Formula & Symmetry & Theory & Plasma energy ħω_p [eV] \\
\hline
Ca2La3Y2Zn2Pd4 & Amm2 & ML-r2SCAN & 2.50 \\